Estimates, from a fitted model

# ML-estimated energy gap [electron-volts]; ML-estimated polycrystalline shear modulus [GPa]; ML-estimated polycrystalline Young's modulus [GPa]; ML-estimated enthalpy of formation from the elements [eV/atom]; ML-estimated thermal expansion coefficient α [10⁻⁶/K]
Cd2TeS [P4/nmm] | 1.66 15.8 43 -0.61 5.1
LiCu3MoS4 | 2.13 22.5 57 -0.69 11.8
CaNd6Y2Si2S17 | 2.53 33.5 90 -2.08 11.9
ZnSiHgSe4 [Ama2, #40] | 2.14 21.1 54 -0.55 9.2
Sr2C(NF)2 | 4.87 18.2 48 -2.29 15.5
Mg0.3Sr0.7GeN2 | 3.45 69 170 -0.78 7.5
Bi7Se9HS | 0.53 18.0 45 -0.30 16.8
Ge0.19Pb0.81Se | 0.29 22.6 58 -0.44 18.8